amorphous Sc91Ba9 oxynitride with 50% N
functional: ML-r²SCAN+rVV10
remark: a learned potential made the glass
elastic modulus (E): 125 GPa

non-crystalline Co₆₉B₂₁N₁₀
functional: ML-r²SCAN
remark: a learned potential made the glass; the modulus is about 15% above a fully relaxed glass's
elastic modulus (E): 185 GPa